Crystal  Space group  Method  Result
KLiSO4  P21/c  ML-r2SCAN  hole DOS mass mdh 13 m0
Rb5Te2Br  Imm2  ML-r2SCAN  average volume per atom 47 Å³ per atom